Within ML-r2SCAN with HSE06 band edges, TiNi on top of c-BN (110) (remark: this method failed a lab check) is found to have an electron barrier of 3.24 eV.